Estimates, from a fitted model

# ML-estimated shear modulus [GPa]; ML-estimated formation enthalpy [eV/atom]
GePt4, 61, -0.25
Fe0.94S0.06O0.94, 53, -1.42
BaIrS3, 29, -1.20
Mg2Si0.79Sn0.2Sb0.008P0.002, 44, -0.24
S2Cl3, 4.5, -0.27
WPtO3, 55, -1.49
Sr0.95Ca0.05SnO3, 90, -2.61
Sr0.9Ca0.1TiO3, 110, -3.47
Cr2FeC, 120, -0.11
Ti0.929Al0.071O1.972H0.016, 78, -3.25
PCl5 (C2/m, monoclinic), 4.5, -0.75
Fe1.78Mn0.22O3, 72, -1.75
GeSeO4 (I4_1/amd, tetragonal), 28, -1.35
PV2, 110, -0.80
As3P4, 22, -0.03
MnP5, 100, -0.30
SrH4SO6, 15, -1.75
Nd2.83O3.8S0.2, 53, -3.74
TlAs (Pm-3m, cubic), 21, 0.00
MgO3Te, 41, -1.97
Hf2Si0.5In0.5, 74, -0.54
CaWO3 (Pnma, orthorhombic), 80, -2.63
MgTiCo2Ta2, 62, -0.20
Ti3ScC2, 90, -0.77